Machine-learning estimates, not calculations

| Formula | Symmetry | Case | Theory | Remark | Result |
|---|---|---|---|---|---|
| HfO2 | - | diffusing N interstitials in the +3 charge state, polar orthorhombic | ML-estimated r2SCAN | - | migration enthalpy 0.9 eV |
| zinc-blende InP | - | extra, interstitial chlorine atom beside substitutional hafnium on the indium sublattice | surrogate HSE06 | shallow levels aren't counted | energy of the +2/0 transition above the valence band top 0.53 eV |
| h-BN | P63/mmc | H at an interstitial site with the Ta_B substitutional defect as its nearest neighbour | surrogate HSE06 | shallow levels aren't counted | thermodynamic charge transition level (0/-1) from the valence band 4.64 eV |
| A-La2O3 | - | C occupying one La site and Lu on the La sublattice side by side | ML-estimated HSE06 | - | binding energy (positive if they attract) (C_La(+3) + Lu_La(+1) → C_La–Lu_La(+4)) 0.32 eV |
| zinc-blende ZnTe | - | Si_i in charge state +4 | ML-HSE06 | - | hopping barrier for long-range diffusion 1.58 eV |
| silicon | - | complex of an extra, interstitial H atom and a Li_i interstitial | ML-predicted HSE06 | - | association energy for H_i(+1) + Li_i(+1) → H_i–Li_i(+2) -0.31 eV |
| α-Al2O3 | R-3c | interstitial Be next to interstitial vanadium (V, which isn't a vacancy) | ML-predicted HSE | - | binding energy (positive if they attract) (between neutral defects) 1.3 eV |
| Si2N2O | - | interstitial He atom [-2], orthorhombic | estimated r2SCAN | - | migration barrier 1.24 eV |
| Hf0.5Zr0.5O2 in hafnia's polar orthorhombic form, with Hf and Zr in alternate (001) planes | - | substitutional Sb on the Zr site adjacent to the La-on-Hf substitution | ML-predicted HSE06 | shallow levels aren't counted | ε(-2/-3) − E_V 5.42 eV |
| 4H-SiC | P63mc | Sc on Si's site next to interstitial Cu | estimated HSE06 | - | binding energy for E_F pinned at the conduction band's bottom 0.12 eV |
| diamond (C) | - | interstitial Fe immediately neighbouring the F_i defect | ML-predicted HSE06 | - | binding energy (positive if they attract) (Fermi level at the conduction band's bottom) 0.35 eV |
| Ge | Fd-3m | mobile interstitial P [+1], diamond-cubic | estimated r2SCAN | - | diffusion barrier 0.56 eV |
| rock-salt MgO | - | single Be atom replacing Mg next to one Ga atom in place of a host Mg atom | surrogate HSE06 | - | binding energy at E_F = the valence band's top -0.15 eV |
| bixbyite In2O3 | Ia-3 | F on O's site next to interstitial vanadium (V, which isn't a vacancy) | estimated HSE06 | - | binding energy E<sub>b</sub> (isolated defects minus complex) for neutral defects -0.29 eV |
| wurtzite AlN | P63mc | Ga at a site normally held by Al with an interstitial C atom as its nearest neighbour | ML-predicted HSE06 | shallow levels aren't counted | energy of the -1/-2 transition above the valence band top 3.89 eV |
| B3 AlAs | - | Sc_Al-K_i complex | surrogate HSE06 | - | binding energy (positive if they attract) (Fermi level at the conduction band's bottom) 0.17 eV |
| zinc-blende GaSb | - | La_Ga-Na_Ga pair | ML-HSE06 | shallow levels aren't counted | transition level below conduction band (0/-1) 0.6 eV |
| beta-Ga2O3 | C2/m | single Mo atom replacing Ga as a nearest neighbour of Mg substituting for Ga | estimated HSE06 | - | binding energy of the neutral pair 2.84 eV |
| cubic GaAs | - | C substituting for Ga adjacent to the Fe_i defect | surrogate HSE06 | shallow levels aren't counted | +2/+1 ionization level above the VBM 0.37 eV |
| wurtzite GaN | - | one C atom in place of a host Ga atom next to a single Li interstitial | ML-HSE06 | - | binding energy for C_Ga(+1) + Li_i(+1) + e⁻ → C_Ga–Li_i(+1) 0.66 eV |
| monoclinic ZrO2 | - | Ca_Zr-V_Zr pair | surrogate HSE06 | shallow levels aren't counted | transition level above valence band (0/-2) 1.53 eV |
| crystalline InGaZnO4, with Ga and Zn ordered in rows | - | complex of one Fe atom in place of a host Zn atom and Hf at a site normally held by In at nearest-neighbour separation | ML-HSE06 | - | stabilization energy of the pair in Fe_Zn(+1) + Hf_In(+1) → Fe_Zn–Hf_In(+2) -0.21 eV |
| anatase TiO2 | I41/amd | V_O-C_i pair | estimated HSE06 | shallow levels aren't counted | transition level above valence band (+6/+4) 2.52 eV |
| α-quartz SiO2 | - | Zn occupying one Si site immediately neighbouring one H atom in an interstitial position | ML-HSE06 | - | binding energy (positive if they attract) (between neutral defects) 6.09 eV |